Neural-network predictions for materials that may not exist

Fe₂PtAg (P2₁/m, no. 11); ML-DFT (r2SCAN); reflectivity at 450 nm 54.2 %
ordered Mg₀.₅Zn₀.₅Y (P4/mmm, no. 123); ML-DFT (r2SCAN); reflectivity at 450 nm 52.3 %
Ac₃Ni₂S (Immm, no. 71); ML-DFT (r2SCAN); reflectivity at 450 nm 42.0 %
Mg16VIn8Pt7 (P4/mmm); ML-DFT (r2SCAN); reflectivity at 450 nm 66.5 %